Machine-learning estimates, not calculations

compound, method, remark, work of separation [J/m²]
R-3m Sb(0001) on R-3c LaAlO3(01-12), ML-predicted r2SCAN+rVV10, this method failed a lab check: work of separation, 0.65
NaTmS2(10-14) [R-3m]/zinc selenide (110) [F-43m] interface, ML-predicted r2SCAN+rVV10, -, 0.53
xenon(111) [Fm-3m]/potassium telluride (111) [Fm-3m] interface, ML-predicted r2SCAN+rVV10, -, 0.13
yttrium diboride (10-10) [P6/mmm]/diplatinum silicide (100) [I4/mmm] interface, ML-predicted r2SCAN+rVV10, -, 3.99
Pbcn CaNb2O6(100) on I4/mcm Ba3SiO5(110), ML-predicted r2SCAN+rVV10, -, 1.91
iridium(111) [Fm-3m]/dinickel silicide (001) [Pnma] interface, ML-predicted r2SCAN+rVV10, -, 4.9
F-43m CuI(111)B on R-3m Sb2Te2Se(0001), ML-predicted r2SCAN+rVV10, -, 0.27
ZrW2(111) [Fd-3m]/titanium diantimonide (112) [I4/mcm] interface, ML-predicted r2SCAN+rVV10, -, 4.1
molybdenum(110)–titanium dioxide (001) (brookite type) interface, ML-predicted r2SCAN+rVV10, this method failed a lab check: a work of adhesion's change between two substrates, 2.27
titanium aluminide (101)–scheelite-type hafnium germanate (112) interface, ML-predicted r2SCAN+rVV10, this method failed a lab check: a work of adhesion's change between two substrates, 2.58
TbMg(110) [Pm-3m]/titanium carbide (100) [Fm-3m] interface, ML-predicted r2SCAN+rVV10, -, 2.35
P21/c MoO2(010) on R-3c Ga2O3(0001), ML-predicted r2SCAN+rVV10, this method failed a lab check: work of separation, 0.83
Cu3Sn(100) [Pmmn]/TiGa3(101) [I4/mmm] interface, ML-predicted r2SCAN+rVV10, -, 2.52
manganese antimonide (10-10) [P6_3/mmc]/iron rhodium (111) [Pm-3m] interface, ML-predicted r2SCAN+rVV10, -, 2.97
Ce(001) on C-ended Ti3AlC(001) (antiperovskite structure), ML-predicted r2SCAN+rVV10, "this method has passed no lab check, and failed one on pairs that react", 2.52
Co(0001) on MoN(10−10) (δ-MoN structure), ML-predicted r2SCAN+rVV10, "this method has passed no lab check, and failed one on pairs that react", 3.08
Ti5Se4(110) [I4/m]/NdCd(100) [Pm-3m] interface, ML-predicted r2SCAN+rVV10, -, 1.65
Pbcn FeAl3Si2(110) on Fddd TiSi2(010), ML-predicted r2SCAN+rVV10, -, 2.66
P-3m1 Ge2As2Te5(0001) on F-43m BeS(111)A, ML-predicted r2SCAN+rVV10, -, 0.33
ditantalum nitride (11-2-1) [P-31m]/technetium(10-10) [P6_3/mmc] interface, ML-predicted r2SCAN+rVV10, -, 5.04
cadmium sulfide (110) [F-43m]/strontium chloride (110) [Fm-3m] interface, ML-predicted r2SCAN+rVV10, -, 0.4
CoGa(110) [Pm-3m]/barium zirconate (110) [Pm-3m] interface, ML-predicted r2SCAN+rVV10, this method failed a lab check: work of separation, 1.28
sodium yttrium sulfide (10-14) [R-3m]/strontium oxide (100) [Fm-3m] interface, ML-predicted r2SCAN+rVV10, -, 0.7
iron disilicide (010) [Cmce]/indium fluoride (10-14) [R-3c] interface, ML-predicted r2SCAN+rVV10, -, 1.58
platinum ditelluride (0001) [P-3m1]/tungsten ditelluride (001) [Pmn2_1] interface, ML-predicted r2SCAN+rVV10, -, 0.32
HgIn(01-12) [R-3m]/zirconia(101) [P4_2/nmc] interface, ML-predicted r2SCAN+rVV10, this method failed a lab check: work of separation, 0.5
palladium diarsenide (110) [Pa-3]/Co2MnSn(100) [Fm-3m] interface, ML-predicted r2SCAN+rVV10, -, 3
rhodium(110) [Fm-3m]/molybdenum dioxide (10-1) [P2_1/c] interface, ML-predicted r2SCAN+rVV10, -, 2.5
Fm-3m PaN(111) on Pn-3m Cu2O(111), ML-predicted r2SCAN+rVV10, this method failed a lab check: work of separation, 4.46
Im-3m K(111) on Fm-3m InTe(111), ML-predicted r2SCAN+rVV10, -, 1.22
iridium(100) [Fm-3m]/Ba2ZnO3(001) [C2/c] interface, ML-predicted r2SCAN+rVV10, this method failed a lab check: work of separation, 1.56
scandium(0001)–trigonal boria-type boron oxide (01−11) interface, ML-predicted r2SCAN+rVV10, this method failed a lab check: a work of adhesion's change between two substrates, 1.37